Predictions of a model fitted to DFT

Calculations on intermetallic Hf₃Ga₅Ru₆Pt₂ [P4/mmm, #123] with ML-r²SCAN yield a largest principal value of ω_p of 4.2 eV.
With ML-r²SCAN, we obtain for ZnB₂Te₂S₂ [C2, #5] a polaron effective mass m*_p (electron) of 0.4 m0.
Calculations on Nb₂CoGe (niobium cobalt germanide) [P2₁/m, #11] with ML-r²SCAN (remark: probably metallic, and in good metals electrons carry most of the heat) yield a lower limit of lattice thermal conductivity of 1.1 W/(m K).
Calculations on intermetallic Ca₂PdZn [Fm3̄m, #225] with ML-r²SCAN (remark: probably metallic, and in good metals electrons carry most of the heat) yield a lower limit of lattice thermal conductivity of 0.56 W/(m K).
With ML-r2SCAN+rVV10, we obtain for CaTi₁₀CrGe₁₀ (calcium titanium chromium germanide) [P4/mmm, #123] an atomic volume of 16 Å³ per atom.
Calculations on MgSe (magnesium selenide) [Cmc2₁, #36] with ML-r²SCAN yield a phonon free energy at 100 K of 30 meV per atom.
With ML-r²SCAN, we obtain for Ba7Nb5Mo7N11F7 [P4/nmm] a hyperbolic spectral bandwidth Δ(ħω) of 0.37 eV.
Calculations on C on P's site in CdP2 [P43212] with ML-HSE06 (remark: further charges may be stable) yield a donor ionization energy (1+/0) of 1.7 eV.
Calculations on Ni3Bi [Pmmn] with ML-r²SCAN yield a root-mean-square Fermi velocity of 3.1 ×10⁵ m/s.
Calculations on intermetallic CrCo₂Ru [Amm2, #38] with ML-r²SCAN yield a total DOS at the Fermi energy of 0.7 per eV per atom.
With ML-r2SCAN+rVV10, we obtain for EuOCl (europium oxide chloride) [P4/nmm, #129] a degree of spin polarization of the current of 100 %.
Calculations on Li6ZnIn [P4/mmm] with ML-r²SCAN yield an interband part of Im ε(ω) at a photon energy of 0.75 eV of 30.
Calculations on Sr₆BiP₃ (strontium bismuth phosphide) [P2₁/m, #11] with ML-r2SCAN shifted to the HSE06 gap + spin-orbit coupling yield a refractive index at a wavelength of 589 nm of 3.3.
Calculations on TiTc₄B₄ (titanium technetium boride) [P2/c, #13] with ML-r²SCAN yield a transverse wave speed c_T of 4.4 km s⁻¹.
With ML-r2SCAN+rVV10, we obtain for NiAl (110) in contact with ε-TaN-type TaN (101̄1) (remark: this method failed a lab check) an equilibrium contact angle of 67 degrees.
Calculations on Sc₅SiSb₄ [Cmcm, #63] with ML-r²SCAN yield an atomization energy per atom with SOC of 4.4 eV atom⁻¹.
Calculations on ZrTe (zirconium monotelluride) [Pnma, #62] with ML-r²SCAN yield an elastic modulus c33 of 158 GPa.
Calculations on K2Bi3Sb [Pc] with ML-PBEsol yield a total magnetic moment per atom of 0.00 μB/atom.
With ML-r²SCAN, we obtain for Y₈Si₅As [I4̄, #82] a best-axis ρλ of 35 ×10⁻¹⁶ Ω m².
Calculations on Co3GeO4 [P1] with ML-r2SCAN+rVV10 yield a valence-band separation E_v1 − E_v2 of 0.37 eV.
With ML-r²SCAN, we obtain for intermetallic TiGaCo₈Pb₄ [Fm3̄m, #225] a v_l of 3.9 km s⁻¹.
Calculations on Ba2PtGa6 [P-3m1] with ML-r²SCAN yield an atomization energy per atom with SOC of 3.4 eV atom⁻¹.
Calculations on W₇TaDy₅Se₂₂S [Imm2, #44] with ML-r2SCAN+rVV10 yield an atomic volume of 22 Å³ per atom.
Calculations on GaMg₂SbO₆ [R3, #146] with ML-r²SCAN yield a m_h (∥ ab) of 5 m0.
Calculations on SrCuMn₂O₅ (strontium copper manganese oxide) [P2₁/c, #14] with ML-r2SCAN+U yield a lower limit of lattice thermal conductivity of 1.4 W/(m K).
With ML-r²SCAN, we obtain for intermetallic TiCuGa [P6̄m2, #187] a reflectance at a wavelength of 450 nm of 42 %.
Calculations on a NaF (100)/MgSe (110) [F4̄3m] junction with ML-r2SCAN+rVV10 yield an interface dipole potential step ΔV of -2.5 eV.
Calculations on intermetallic Au₂IrPtGa₄ [Amm2, #38] with ML-r²SCAN yield a real permittivity ε′ at 633 nm of -2.
With ML-r2SCAN+U, we obtain for Mn4O3(SeO4) [P1] a magnetization of 0.01 T.
With ML-r²SCAN, we obtain for Y₄Fe₁₃C₄ (yttrium iron carbide) [Cmmm, #65] a total magnetic moment per atom of 1.12 μB/atom.
With ML-r²SCAN, we obtain for Ru₃CoZn₃TaSc₄ [Cmmm, #65] a total DOS at the Fermi energy of 0.45 per eV per atom.
With ML-r²SCAN, we obtain for intermetallic Rh₃PtNi₄ [P4/mmm, #123] an elastic modulus c12 of 155 GPa.